# Output of a DFT surrogate for real and hypothetical materials (not first-principles results)

Compound & Space group & Method & Remark & Highest optical phonon frequency at Γ [cm⁻¹] \\
\hline
CuLaSrSeS₂ & Cmcm & ML-r²SCAN & without LO-TO splitting & 267 \\
Li3MnAsO6 & P31m & ML-r2SCAN+U & without LO-TO splitting & 787 \\
PtCuAgS₂ & Cmc2₁ & ML-r²SCAN & without LO-TO splitting & 386 \\
AlCo₂Nb₂Sb & I4̄2d & ML-r²SCAN & without LO-TO splitting & 353 \\
CaMg4B3IN6 & C2 & ML-r²SCAN & without LO-TO splitting & 1729 \\
Ga₄Sb₃O₁₀ & I4/mmm & ML-r²SCAN & without LO-TO splitting & 744 \\
CaSeO₃ & Pnma & ML-r²SCAN & without LO-TO splitting & 800 \\
InGaTeSe & R3m & ML-HSEsol & without LO-TO splitting & 255 \\
Hf3C2Sb & Fmm2 & ML-r²SCAN & without LO-TO splitting & 642 \\
Al₃FeMg₂O₈ & R3̄m & ML-r2SCAN+U & without LO-TO splitting & 745 \\
CaMnNb18GaO9 & P3m1 & ML-r²SCAN & without LO-TO splitting & 540 \\
Hf₂CdO₅ & Cmcm & ML-r²SCAN & without LO-TO splitting & 754 \\